Values estimated by a neural network for known or invented materials

* Sc₂As (R3̄m, no. 166), V_Sc migration, path: the easiest: ML-r²SCAN+rVV10 on a learned potential's paths migration energy 1.10 eV
* potassium dicyanamide (P2₁/c, no. 14), V_K migration, ion charge: 1, path: the easiest: ML-HSE06 on a learned potential's paths migration energy 0.53 eV
* LuVSe₃S (Pbcn, no. 60), v_Lu migration, ion charge: 3, path: the easiest: ML-HSE06 on a learned potential's paths migration energy 1.19 eV
* BWO (Cmc2₁, no. 36), V_O migration, ion charge: -2, path: the easiest: ML-HSE06 on a learned potential's paths migration energy 0.52 eV
* HgMg2 (P63/mmc), Mg migration by the vacancy mechanism, path: the easiest: ML-r²SCAN on a learned potential's paths migration energy 0.39 eV
* Hg₃In₂O₆ (I4/mmm, no. 139), interstitial oxygen diffusion, ion charge: -2, path: the easiest: ML-r²SCAN on a learned potential's paths migration energy 0.96 eV
* Ca₆Cr₂O (P3̄m1, no. 164), interstitial calcium diffusion, path: the easiest: ML-r²SCAN on a learned potential's paths migration energy 0.16 eV
* NiReSbO₇ (P3̄, no. 147), V_Re migration, ion charge: 2, path: the easiest: ML-r²SCAN+U on a learned potential's paths migration energy 2.53 eV
* Tm2S3 (Pnma), S migration by the vacancy mechanism, charge: -2, path: the easiest: ML-HSE06 on a learned potential's paths migration energy 0.93 eV
* RhTaMoO₇ (Cc, no. 9), V_O migration, ion charge: -2, path: the easiest: ML-r²SCAN on a learned potential's paths migration energy 1.04 eV
* LaSn₂Sb (P4/mmm, no. 123), V_Sn migration, path: the easiest: ML-r²SCAN+rVV10 on a learned potential's paths migration energy 0.51 eV
* HgGa₄Bi₄Se (Cc, no. 9), interstitial mercury diffusion, ion charge: 2, path: the easiest: ML-HSE06 on a learned potential's paths migration energy 0.42 eV
* Na₃Lu₃Mg₂TcBi₉O₂₄ (F222, no. 22), V_Mg migration, ion charge: 1, path: the easiest: ML-r²SCAN on a learned potential's paths migration energy 2.40 eV
* Hf2AlN (P63/mmc), N migration by the vacancy mechanism, path: the easiest: ML-r²SCAN on a learned potential's paths migration energy 3.43 eV
* Hf₅Sc₁₅Tl₈C₁₂ (I4mm, no. 107), V_C migration, path: the easiest: ML-r²SCAN on a learned potential's paths migration energy 3.22 eV
* Sc6Ge4O17 (P2/c), Sc migration by the vacancy mechanism, charge: 3, path: the easiest: ML-r²SCAN on a learned potential's paths migration energy 1.80 eV
* tungsten sulfoselenide (Pnnm, no. 58), V_S migration, ion charge: -2, path: the easiest: ML-HSE06 on a learned potential's paths migration energy 1.72 eV
* antimony triselenide (C2/m, no. 12), V_Se migration, path: the easiest: ML-r²SCAN+rVV10 on a learned potential's paths migration energy 0.75 eV
* layered perovskite strontium pyroniobate (Cmc2₁, no. 36), V_Sr migration, ion charge: 2, path: the easiest: ML-HSE06 on a learned potential's paths migration energy 2.30 eV
* BaRaSrPbSe₄ (I4₁/amd, no. 141), interstitial selenium diffusion, path: the easiest: ML-r²SCAN+rVV10 on a learned potential's paths migration energy 0.38 eV
* Ga₂SiO₅ (P321, no. 150), interstitial silicon diffusion, ion charge: 1, path: the easiest: ML-HSE06 on a learned potential's paths migration energy 1.19 eV
* Sr2Mn2OSe2F2 (C2/c), F migration by the vacancy mechanism, charge: -1, path: the easiest: ML-HSE06 on a learned potential's paths migration energy 0.50 eV
* SrMg₄In (Pmma, no. 51), interstitial indium diffusion, path: the easiest: ML-r²SCAN on a learned potential's paths migration energy 0.47 eV
* Ba₃Ge₅ (Cmcm, no. 63), interstitial germanium diffusion, path: the easiest: ML-r²SCAN on a learned potential's paths migration energy 0.70 eV